Surrogate-model predictions

Q: What does estimated r2SCAN+rVV10 give for NiS(10-11) (R3m)/CaPdF6(11-20) (R-3) (remark: this method failed a lab check: work of separation)?
A: The work of interfacial separation is 0.9 J m⁻².

Task: estimate the estimated r2SCAN+rVV10 result for NbN(10-10) (P-6m2)/ZnRh2O4(110) (Fd-3m) (remark: this method failed a lab check: work of separation).
Answer: work of interfacial separation 2 J m⁻²

Task: estimate the estimated r2SCAN+rVV10 result for Pt6Si5(001) (P21/m)/PbTe(111) (Fm-3m) (remark: this method failed a lab check: work of separation).
Answer: work of interfacial separation 0.9 J m⁻²

Task: estimate the estimated r2SCAN+rVV10 result for I4/mcm Zr2Si(001) on Fm-3m Ir(111).
Answer: work of interfacial separation 5.5 J m⁻²